At the ML-r2SCAN level, a-Nb2O5-Ta2O5-PbO (molar ratio 68.2:13.6:18.2) (remark: a learned potential made the glass) shows a static relative permittivity of 23.3.
At the ML-r2SCAN level, a-S81Ga10As9 (remark: a learned potential made the glass) shows a static relative permittivity of 6.95.
At the ML-r2SCAN level, a-Se41As37Sb22 (remark: a learned potential made the glass) shows a static relative permittivity of 19.2.
According to ML-r2SCAN, a-La2O3-SiO2-TiO2 (molar ratio 28.2:43.6:28.2) (remark: a learned potential made the glass) has a static relative permittivity of 16.8.
At the ML-r2SCAN level, a-Nb2O5-TiO2-ZnO (molar ratio 36.1:54.4:9.5) (remark: a learned potential made the glass) shows a static relative permittivity of 26.7.
According to ML-r2SCAN, a-Se68Sb25Sn7 (remark: a learned potential made the glass) has a static relative permittivity of 22.8.
At the ML-r2SCAN level, a-Se61Sb27Ge7Hf5 (remark: a learned potential made the glass) shows a static relative permittivity of 20.4.
At the ML-r2SCAN level, a-ZnO-MgO-Al2O3 (molar ratio 54.4:34.4:11.1) (remark: a learned potential made the glass) shows a static relative permittivity of 10.5.